the AlAsP (P content 37.5%)/Al0.375Ga0.625As0.9375Sb0.0625 interface on a (001) InP substrate was studied in ML-HSE06 with spin–orbit coupling (remark: this method failed a lab check), where its CBM of Al0.375Ga0.625As0.9375Sb0.0625 relative to AlAs0.625P0.375 equals 0.13 eV.

the β-Al0.25In0.5Ga1.25O3/β-AlGaO3 interface on a (001) β-Ga2O3 substrate was studied in an ML model of a dielectric-dependent hybrid with spin–orbit coupling (remark: this method failed a lab check), where its VBM of β-Al0.25In0.5Ga1.25O3 relative to β-AlGaO3 equals 0.30 eV.

CuAu (101) on top of tetragonal zirconia-structured HfO2 (101) was studied in ML-r²SCAN+rVV10 with HSE06 band edges, where its Schottky barrier Φn equals 2.52 eV.

H-terminated diamond (111) with a Hf2Cu overlayer was studied in ML-r2SCAN, where its interfacial energy equals 0.79 J/m^2.

Within ML-r2SCAN, rhombohedral As2LiSn2 (R-3m) is found to have an electrical resistivity at 300 K of 87 μΩ cm.

Within ML-HSE06, monoclinic BeCdGe2Sb4 (C2) is found to have an optical permittivity ε_opt of 15.4.

WSSe monolayer (Se side down) contacted by Y (0001) was studied in ML-r²SCAN+rVV10 with HSE06 band edges (remark: this method failed a lab check), where its Schottky barrier Φn equals 0.64 eV.

Sb2Te3 monolayer contacted by Cr (110) was studied in ML-r²SCAN+rVV10 with HSE06 band edges (remark: this method failed a lab check), where its Schottky barrier Φn equals -0.23 eV.

the InGaAs (In content 31.25%)/CdSSe (Se content 56.25%) interface on a (110) Ge substrate was studied in ML-HSE06 with spin–orbit coupling (remark: this method failed a lab check), where its CBM of CdS0.4375Se0.5625 relative to In0.3125Ga0.6875As equals -0.29 eV.

Within ML-r2SCAN, rhombohedral Co2Ni15Y2 (R-3m) is found to have a modulus of elasticity in shear of 83 GPa.

A (10-1)-oriented surface of monoclinic BaO10PbPd4Ti2 (C2/c) was studied in ML-r2SCAN, where its IP equals 4.45 eV.

monolayer Bi2Te3 on Ca2N was studied in ML-r²SCAN+rVV10, where its ideal work of separation (unrelaxed) equals 2.00 J/m^2.